Estimates for ideal, clean interfaces

Q: What does ML-estimated r2SCAN+rVV10 give for HfN(100) (Fm$\bar{3}$m) grown on ScAlN$_{2}$(010) (Pmc2$_{1}$) [wurtzite (10-10)] (remark: this method failed a lab check: work of separation)?
A: The W$_{sep}$ is 2 J m⁻².

Task: estimate the ML-estimated r2SCAN+rVV10 result for Re(10$\bar{1}$1) (P6$_{3}$/mmc) grown on Mg(0001) (P6$_{3}$/mmc).
Answer: W$_{sep}$ 3.1 J m⁻²

Task: estimate the ML-estimated r2SCAN+rVV10 result for Ti$_{5}$Si$_{4}$(001) (P4$_{1}$2$_{1}$2) grown on CaSe(100) (Fm$\bar{3}$m) (remark: this method failed a lab check: work of separation).
Answer: W$_{sep}$ 1 J m⁻²

Task: estimate the ML-estimated r2SCAN+rVV10 result for W$_{2}$C(010) (Pbcn) grown on FeNi(001) (P4/mmm).
Answer: W$_{sep}$ 5.1 J m⁻²

Q: What does ML-estimated r2SCAN+rVV10 give for Pt(111) (Fm$\bar{3}$m) grown on LaPd$_{3}$(100) (Pm$\bar{3}$m)?
A: The W$_{sep}$ is 3.8 J m⁻².

Task: estimate the ML-estimated r2SCAN+rVV10 result for MoO$_{2}$(100) (P4$_{2}$/mnm) grown on Ti$_{2}$AlC(0001) (P6$_{3}$/mmc).
Answer: W$_{sep}$ 4.3 J m⁻²

Task: estimate the ML-estimated r2SCAN+rVV10 result for P6/mmm NbAu2(11-20) on Fm-3m La(100).
Answer: W$_{sep}$ 3.1 J m⁻²

Task: estimate the ML-estimated r2SCAN+rVV10 result for Mo$_{2}$GaC(10$\bar{1}$0) (P6$_{3}$/mmc) grown on ZnTiO$_{3}$(10$\bar{1}$4) (R$\bar{3}$) (remark: this method failed a lab check: work of separation).
Answer: W$_{sep}$ 0.8 J m⁻²

Q: What does ML-estimated r2SCAN+rVV10 give for MnTiO$_{3}$(10$\bar{1}$4) (R$\bar{3}$) grown on NaNO$_{3}$(10$\bar{1}$4) (R$\bar{3}$c)?
A: The W$_{sep}$ is 0.9 J m⁻².

Q: What does ML-estimated r2SCAN+rVV10 give for P63/mmc Ti(0001) on Pm-3m SrHg(110)?
A: The W$_{sep}$ is 2.2 J m⁻².

Q: What does ML-estimated r2SCAN+rVV10 give for SrS$_{2}$(100) (I4/mcm) grown on Ca$_{3}$WO$_{6}$(10$\bar{1}$) (P2$_{1}$/c)?
A: The W$_{sep}$ is 1.2 J m⁻².

Task: estimate the ML-estimated r2SCAN+rVV10 result for I41/amd Sn(110) on Fd-3m YIr2(110).
Answer: W$_{sep}$ 3.1 J m⁻²

Q: What does ML-estimated r2SCAN+rVV10 give for Co$_{2}$FeAl(110) (Fm$\bar{3}$m) grown on Bi(0001) (R$\bar{3}$m)?
A: The W$_{sep}$ is 1.4 J m⁻².

Task: estimate the ML-estimated r2SCAN+rVV10 result for ScPt$_{3}$(100) (Pm$\bar{3}$m) grown on ZrO$_{2}$(110) (Fm$\bar{3}$m) (remark: this method failed a lab check: work of separation).
Answer: W$_{sep}$ 2 J m⁻²

Task: estimate the ML-estimated r2SCAN+rVV10 result for Al(001) bonded to W$_{2}$B(101) (remark: this method has passed no lab check, and failed one on pairs that react).
Answer: W$_{sep}$ 4.2 J m⁻²

Task: estimate the ML-estimated r2SCAN+rVV10 result for Fm-3m Ag(111) on Fm-3m Fe3Al(111).
Answer: W$_{sep}$ 2.5 J m⁻²

Task: estimate the ML-estimated r2SCAN+rVV10 result for PdCoO$_{2}$(01$\bar{1}$2) (R$\bar{3}$m) grown on Ti$_{3}$AlC(100) (Pm$\bar{3}$m).
Answer: W$_{sep}$ 3.5 J m⁻²

Task: estimate the ML-estimated r2SCAN+rVV10 result for P4/mmm BaNb7O9(001) on Fd-3m MgCu2(100).
Answer: W$_{sep}$ 1.8 J m⁻²

Q: What does ML-estimated r2SCAN+rVV10 give for C2/m Gd3BiO3(100) on Pm-3m KMgH3(110)?
A: The W$_{sep}$ is 1.2 J m⁻².

Task: estimate the ML-estimated r2SCAN+rVV10 result for Fm-3m VH2(110) on Fm-3m MgSe(100) (remark: this method failed a lab check: work of separation).
Answer: W$_{sep}$ 0.8 J m⁻²

Task: estimate the ML-estimated r2SCAN+rVV10 result for PrH$_{2}$(110) (Fm$\bar{3}$m) grown on YGe$_{3}$(021) (Cmcm).
Answer: W$_{sep}$ 1.6 J m⁻²

Q: What does ML-estimated r2SCAN+rVV10 give for Ta(110) (Im$\bar{3}$m) grown on GaN(110) (F$\bar{4}$3m) (remark: this method failed a lab check: work of separation)?
A: The W$_{sep}$ is 3.9 J m⁻².

Task: estimate the ML-estimated r2SCAN+rVV10 result for SrHg(100) (Pm$\bar{3}$m) grown on Ta$_{2}$C(0001) (P$\bar{3}$m1).
Answer: W$_{sep}$ 2.5 J m⁻²

Q: What does ML-estimated r2SCAN+rVV10 give for OsSb$_{2}$(010) (Pnnm) grown on BiNbO$_{4}$(010) (Pnna)?
A: The W$_{sep}$ is 0.7 J m⁻².